# Learned estimates of DFT results for materials that may not exist (not first-principles results)

## Cs₂TiMo₆Se₂S₁₅ (P4/nmm, tetragonal)
ML-r²SCAN+rVV10 results
hole mass: 2.76 m_e

## InGaO₃ (P6₃/mmc, hexagonal), Mg(Ga) center
ML-hybrid DFT (HSE06) results
remark: further charges may be stable
transition level above valence band (0/-1): 0.78 eV

## Mo₈P₅–Si(110) interface
ML-r²SCAN with HSE06 band edges results
remark: this method failed a lab check
electron barrier: 0.52 eV

## Sr₆In₁₂Ga₃Cu₃Ir₄Pt (P3m1, trigonal)
ML-DFT (r2SCAN) results
bulk modulus: 68 GPa